Compound, Symmetry, Method, Isochoric specific heat at 298 K [J/(g K)]
Ba4Hf3SnO12, P-1, ML-DFT-r2SCAN, 0.296
NaLiS3, P-62c, ML-r²SCAN+rVV10, 0.888
GaTe2IrF14, P-1, ML-r²SCAN+rVV10, 0.479
CaThN2, P31m, ML-DFT-r2SCAN, 0.286
HgCo2S4, P4/nmm, ML-DFT-r2SCAN, 0.340
ordered Zn0.5Mg0.5Se, Cm, ML-DFT-r2SCAN, 0.377
KReO4, Pnma, ML-DFT-r2SCAN, 0.403
Zr2SiN, R-3m, ML-DFT-r2SCAN, 0.377
Ba15Y2BeSe12O7, P-1, ML-r²SCAN+rVV10, 0.259
FrBi5S8, C2/m, ML-r²SCAN+rVV10, 0.216
DyMgGe, I4/mmm, ML-DFT-r2SCAN, 0.274
ReP, I41/amd, ML-DFT-r2SCAN, 0.197
CsSmZnTe3, Cmcm, ML-r²SCAN+rVV10, 0.200
lithium metathioborate (LiBS2), P21, ML-DFT-r2SCAN, 0.939
LaY3S6, Cm, ML-DFT-r2SCAN, 0.387
RaSr3Co4O12, P1, ML-r²SCAN+U, 0.417
BaGeSi2Se8, P-3, ML-r²SCAN+rVV10, 0.308
BaSnSbAs, I212121, ML-r²SCAN+rVV10, 0.214
BeZnTe2, Pnna, ML-r²SCAN+rVV10, 0.273
EuAlCrCo3Si2Ru, P3221, ML-DFT-r2SCAN, 0.355
KNaMnF6, P-1, ML-r²SCAN+U, 0.804
PbNbF7, P21/m, ML-DFT-r2SCAN, 0.434
ordered CeZr1.5Ti1.5O8, P1, ML-DFT-r2SCAN, 0.484
BaCaMgSb2, Cmc21, ML-r²SCAN+rVV10, 0.269